Estimates for ideal, clean interfaces

[estimated r2SCAN+rVV10] hexagonal PbI2(0001) [4H polytype] grown on orthorhombic YCuS2(100): ideal work of separation = 0.25 J m-2
[estimated r2SCAN+rVV10] orthorhombic SrSn(010) grown on cementite-type Cr3C(001): ideal work of separation = 2.13 J m-2
[estimated r2SCAN+rVV10] Im-3m Cr(110) on Fm-3m Pd(111): ideal work of separation = 5.23 J m-2
[estimated r2SCAN+rVV10] P63/mmc Pt2B(0001) on P42/mnm Ti2N(110): ideal work of separation = 5.04 J m-2
[estimated r2SCAN+rVV10] orthorhombic ZrTe5(010) grown on antifluorite Na2O(111) (remark: this method failed a lab check: work of separation): ideal work of separation = 0.27 J m-2
[estimated r2SCAN+rVV10] I4/mmm WSi2(110) on Fm-3m Co2FeAl(110): ideal work of separation = 4.21 J m-2
[estimated r2SCAN+rVV10] hexagonal NbSi2(0001) grown on rhombohedral Fe2O3(0001) (remark: this method failed a lab check: work of separation): ideal work of separation = 2.07 J m-2
[estimated r2SCAN+rVV10] monoclinic MoO2(010) grown on trigonal GaPO4(0001) (remark: this method failed a lab check: work of separation): ideal work of separation = 1.52 J m-2
[estimated r2SCAN+rVV10] fcc Cu(110) grown on hexagonal C(0001): ideal work of separation = 0.54 J m-2
[estimated r2SCAN+rVV10] P63/mmc Tl(10-11) on P63/mmc K3Bi(0001) (remark: this method failed a lab check: work of separation): ideal work of separation = 0.56 J m-2
[estimated r2SCAN+rVV10] hexagonal AuSn(0001) grown on tetragonal SmSF(001) (remark: this method failed a lab check: work of separation): ideal work of separation = 0.86 J m-2
[estimated r2SCAN+rVV10] P63/mmc Zr2InN(10-10) on P63/mmc Mg(10-11): ideal work of separation = 1.3 J m-2